Surrogate-model predictions

At the ML-estimated HSE06 hybrid DFT level, the lithium-chlorine pair (Li_Zr–Cl_O) in monoclinic ZrO2 (remark: shallow levels aren't counted) shows a trap level Et − Ev (0/2+) of 0.86 eV.
At the estimated HSE06 hybrid DFT level, the carbon-arsenic pair (C_i–As_Hf) in m-HfO2 (remark: shallow levels aren't counted) shows a trap level Et − Ev (+/3+) of 2.87 eV.